Estimates for ideal, clean interfaces

When cubic lanthanum tristannide (100) with a cubic YIr₂(100) overlayer is calculated with ML-predicted r²SCAN+rVV10, the work of separation (WoS) is 2.81 J m-2.